Surrogate-model predictions

With ML-predicted DFT-HSE06, we obtain for Ga on O's site next to interstitial Be in hexagonal La2O3 in P-3m1 (remark: shallow levels aren't counted) an E_c − ε(3+/+) of 2.6 eV. With surrogate DFT-HSE06, we obtain for the B_C–In_Si center in 3C-silicon carbide in F-43m (remark: shallow levels aren't counted) an E_c − ε(0/-) of 1.13 eV.